| Crystal | Symmetry | Case | Functional | Remark | Result |
|---|---|---|---|---|---|
| 1L α-In$_2$Se$_3$ (tetrahedral In down) on a Pt$_3$Sn(111) electrode | - | - | ML-r²SCAN+rVV10 | - | unrelaxed interfacial cleavage energy 0.5 J/m² |
| MgCrVO4 | Imma | (101) surface | ML-r²SCAN+rVV10 | - | E$_{surf}$ 2.0 J/m² |
| La$_2$Co$_2$Ni | Immm | Ni_La + La_Ni antisite pair, charge: 0 | ML-r²SCAN | - | site-exchange energy for two neighboring atoms 2.8 eV |
| Al$_3$Co$_2$ | P222$_1$ | - | ML-r²SCAN | - | predicted band gap E$_g$ 0.0 eV |
| Pb$_2$OsO$_6$ | P4$_2$/mnm | - | ML-r²SCAN | - | ΔE$_f$ -1.1 eV per atom |
| Ga$_{12}$InSb$_3$ | Fmm2 | - | ML-r²SCAN | - | Drude plasma frequency 6.8 eV |
| Zn$_{0.3125}$Mg$_{0.6875}$S$_{0.625}$Se$_{0.375}$/GaAs heterojunction on a (110) In$_{0.6875}$Ga$_{0.3125}$As substrate | - | - | ML-HSE06+SOC | this method failed a lab check | conduction-band edge of GaAs above that of Zn$_{0.3125}$Mg$_{0.6875}$S$_{0.625}$Se$_{0.375}$ -0.7 eV |
| Al2GeO5 | P-1 | (001) surface, from the bulk band edges | ML-r²SCAN | - | E$_{vac}$ − E$_{VBM}$ 7.8 eV |
| film of cubic SrF$_2$(111) on cubic SrTiO$_3$(110) | - | - | ML-r²SCAN+rVV10 with HSE06 band edges | - | valence-band edge of SrF$_2$ above that of SrTiO$_3$ -3.0 eV |
| Mg$_3$SeS$_2$ | Immm | Br$_\text{S}$ | ML-r²SCAN with HSE06 band edges | further charges may be stable | transition level ε(+1/0) measured from the VBM 3.2 eV |
| ZrPO$_4$(010) surface | Cm | from the bulk band edges | ML-r²SCAN | - | E$_{vac}$ − E$_{VBM}$ 6.8 eV |
| Mg3ZnTe4 | P-43m | Te vacancy | ML-DD-RSH-CAM | further charges may be stable | transition level ε(0/−1) measured from the VBM 2.9 eV |